Machine-learning estimates, not calculations

According to surrogate r2SCAN+rVV10, an Ag(111)/CaMg2As2(0001) stack (remark: this method failed a lab check: work of separation) has a work of separation W_sep of 1.12 J/m^2.

According to surrogate r2SCAN+rVV10, P-3m1 Co2AlSi2(0001) on Fm-3m Co(111) has a work of separation W_sep of 3.78 J/m^2.

At the surrogate r2SCAN+rVV10 level, Pt3Sn(111) on top of Si-terminated RuSi(111) (remark: this method has passed no lab check, and failed one on pairs that react) shows a work of separation W_sep of 3.26 J/m^2.

According to surrogate r2SCAN+rVV10, a LaTe(100)/tetragonal PbTiO3(100) stack (remark: this method failed a lab check: work of separation) has a work of separation W_sep of 1.36 J/m^2.

At the surrogate r2SCAN+rVV10 level, a TiC(100)/IrF3(10-14) stack (remark: this method failed a lab check: work of separation) shows a work of separation W_sep of 2.32 J/m^2.

At the surrogate r2SCAN+rVV10 level, a RuAl(111)/Dy(0001) stack shows a work of separation W_sep of 4.22 J/m^2.

At the surrogate r2SCAN+rVV10 level, a Co2B(110)/AlF3(01-12) stack (remark: this method failed a lab check: work of separation) shows a work of separation W_sep of 0.77 J/m^2.

According to surrogate r2SCAN+rVV10, a cubic CuI(110)/Zn2SnO4(001) [spinel (100)] stack has a work of separation W_sep of 0.82 J/m^2.

At the surrogate r2SCAN+rVV10 level, an Ag2F(10-10)/TiO2(100) [P42/mnm] stack (remark: this method failed a lab check: work of separation) shows a work of separation W_sep of 0.97 J/m^2.

According to surrogate r2SCAN+rVV10, Pmmn Cu3Al(100) on Ibam SiS2(110) (remark: this method failed a lab check: work of separation) has a work of separation W_sep of 0.27 J/m^2.

At the surrogate r2SCAN+rVV10 level, F-43m SiC(100) on P63cm YInO3(10-10) shows a work of separation W_sep of 4.18 J/m^2.

According to surrogate r2SCAN+rVV10, Fm-3m Cu(100) on Pmmn Cu3Al(100) has a work of separation W_sep of 3.18 J/m^2.

According to surrogate r2SCAN+rVV10, Pm-3m LuMg(100) on R-3m Bi4Se3(0001) has a work of separation W_sep of 3.68 J/m^2.

According to surrogate r2SCAN+rVV10, a Tm2O2S(0001)/BPO4(100) stack has a work of separation W_sep of 0.72 J/m^2.

At the surrogate r2SCAN+rVV10 level, a ZrSi2(021)/Rh(110) stack shows a work of separation W_sep of 4.77 J/m^2.

According to surrogate r2SCAN+rVV10, Aem2 Ta3S2(010) on Fm-3m LiCl(100) (remark: this method failed a lab check: work of separation) has a work of separation W_sep of 0.24 J/m^2.

According to surrogate r2SCAN+rVV10, TiN(001) on Ga2O3(010) (β-gallia structure) (remark: this method failed a lab check: a work of adhesion's change between two substrates) has a work of separation W_sep of 1.97 J/m^2.

At the surrogate r2SCAN+rVV10 level, Pb(001) on top of Si-terminated W5Si3(110) (remark: this method has passed no lab check, and failed one on pairs that react) shows a work of separation W_sep of 1.09 J/m^2.

At the surrogate r2SCAN+rVV10 level, a Ni2In3(10-10)/rhombohedral Ga2O3(10-11) stack (remark: this method failed a lab check: work of separation) shows a work of separation W_sep of 1.72 J/m^2.

According to surrogate r2SCAN+rVV10, Fm-3m CeO2(111) on F-43m GaP(111)A has a work of separation W_sep of 1.44 J/m^2.

At the surrogate r2SCAN+rVV10 level, a NdB6(111)/CaPtF6(01-12) stack (remark: this method failed a lab check: work of separation) shows a work of separation W_sep of 1.82 J/m^2.

At the surrogate r2SCAN+rVV10 level, a PrN(100)/TiO2(112) [I41/amd] stack shows a work of separation W_sep of 1.27 J/m^2.

According to surrogate r2SCAN+rVV10, C2/c Cu6Sn5(100) on Fm-3m Ni(100) has a work of separation W_sep of 3.26 J/m^2.

At the surrogate r2SCAN+rVV10 level, a ZrIr3(111)/NbPd3(001) stack shows a work of separation W_sep of 5.28 J/m^2.

At the surrogate r2SCAN+rVV10 level, a MoB2(10-14)/Ag2SO4(011) stack (remark: this method failed a lab check: work of separation) shows a work of separation W_sep of 1.54 J/m^2.

At the surrogate r2SCAN+rVV10 level, P4/mmm MnPt(001) on Fm-3m ThGe(100) shows a work of separation W_sep of 2.99 J/m^2.

At the surrogate r2SCAN+rVV10 level, a Zr(10-11)/V2AlC(10-10) stack shows a work of separation W_sep of 3.04 J/m^2.

According to surrogate r2SCAN+rVV10, I41/amd Sn(100) on Pm-3m ThRh3(111) has a work of separation W_sep of 3.08 J/m^2.

At the surrogate r2SCAN+rVV10 level, a Ca(111)/Mg3Nb6O11(0001) stack (remark: this method failed a lab check: work of separation) shows a work of separation W_sep of 1.38 J/m^2.

At the surrogate r2SCAN+rVV10 level, a Ta2GaC(0001)/Y2C(0001) stack shows a work of separation W_sep of 3.17 J/m^2.

At the surrogate r2SCAN+rVV10 level, a V3Sb(110)/Nb(100) stack shows a work of separation W_sep of 4.9 J/m^2.

According to surrogate r2SCAN+rVV10, a V(111)/Mg2Sn(111) stack (remark: this method failed a lab check: work of separation) has a work of separation W_sep of 2.18 J/m^2.